Cd1 Hg1 Mg2 S4 (space group I4̄2m), neutral Mg monovacancy (V_Mg), under magnesium-rich conditions by ML-r²SCAN -> ΔEf 5.87 eV
Pt2 Ti2 Zn1 (space group I4/mmm), neutral Ti monovacancy (V_Ti), under titanium-rich conditions by ML-r²SCAN -> ΔEf 2.16 eV
MgAl3NOF12 (space group Pmm2), neutral Al vacancy, Al-rich by ML-r²SCAN+rVV10 -> ΔEf 14.66 eV
B3 K3 Tl2 (space group Cmcm), neutral K monovacancy (V_K), under potassium-rich conditions by ML-r²SCAN -> ΔEf 1.01 eV
Cl4 Pb1 Sr1 (space group I4₁/amd), neutral Pb monovacancy (V_Pb), under lead-rich conditions by ML-r²SCAN+rVV10 -> ΔEf 5.92 eV
Al12 Cd3 Ni2 S5 Sb12 Y7 (space group P4̄m2), neutral S monovacancy (V_S), under sulfur-rich conditions by ML-r²SCAN+rVV10 -> ΔEf 4.37 eV
C2 O4 Zr9 (space group P3̄c1), neutral O monovacancy (V_O), under oxygen-rich conditions by ML-r²SCAN -> ΔEf 5.66 eV
RbAu3In4 (space group Pnma), neutral Rb vacancy, Rb-rich by ML-r²SCAN -> ΔEf 1.76 eV
Ga5 Mo1 Ni2 Pr1 Pt3 (space group R3m), neutral Ni monovacancy (V_Ni), under nickel-rich conditions by ML-r²SCAN -> ΔEf 0.75 eV
Ag6 Bi5 Ga1 Se6 Te6 (space group P1̄), neutral Se monovacancy (V_Se), under selenium-rich conditions by ML-r²SCAN -> ΔEf 1.69 eV
Br3 Ca1 Ga2 (space group P6/mmm), neutral Ca monovacancy (V_Ca), under calcium-rich conditions by ML-r²SCAN -> ΔEf 3.93 eV
Se1 Te2 (space group R3m), neutral Se monovacancy (V_Se), under selenium-rich conditions by ML-r²SCAN+rVV10 -> ΔEf 1.21 eV
P1 Rh1 Sc1 (space group P6̄2m), neutral Rh monovacancy (V_Rh), under rhodium-rich conditions by ML-r²SCAN -> ΔEf 1.62 eV
In2 N2 Ni5 Zn1 (space group I4/mmm), neutral N monovacancy (V_N), under nitrogen-rich conditions by ML-DFT-LDA -> ΔEf 0.36 eV
Al1 Pd3 Ti2 (space group C2/m), neutral Ti monovacancy (V_Ti), under titanium-rich conditions by ML-r²SCAN -> ΔEf 1.63 eV
Cd1 Pr1 Rb1 Te3 (space group Cmcm), neutral Te monovacancy (V_Te), under tellurium-rich conditions by ML-r²SCAN+rVV10 -> ΔEf 2.46 eV